Estimated by a model fitted to DFT

film of hcp Os(0001) on fcc Cu(110)
functional: estimated r2SCAN+rVV10
separation work: 3.84 J m⁻²

Cmcm ZrSi(111) on P21212 Pd7Se4(100)
functional: estimated r2SCAN+rVV10
separation work: 2.81 J m⁻²

film of bcc Ta(100) on TiO₂(112) [I4₁/amd]
functional: estimated r2SCAN+rVV10
remark: this method failed a lab check: work of separation
separation work: 2.3 J m⁻²

Fm-3m TaN(100) on F-43m AgI(110)
functional: estimated r2SCAN+rVV10
remark: this method failed a lab check: work of separation
separation work: 0.78 J m⁻²

Pb(001) on top of W₂B(101) (CuAl2 structure)
functional: estimated r2SCAN+rVV10
remark: this method has passed no lab check, and failed one on pairs that react
ideal work of separation (W_sep): 2.19 J m⁻²

film of orthorhombic PtGe(011) on cubic PtAl(111)
functional: estimated r2SCAN+rVV10
separation work: 2.87 J m⁻²

film of rhombohedral PdCoO₂(01-12) on cubic RuAl(100)
functional: estimated r2SCAN+rVV10
separation work: 3.07 J m⁻²

film of defect chalcopyrite ZnIn₂Te₄(001) on orthorhombic Zn₂SnO₄(001) [spinel (100)]
functional: estimated r2SCAN+rVV10
separation work: 0.96 J m⁻²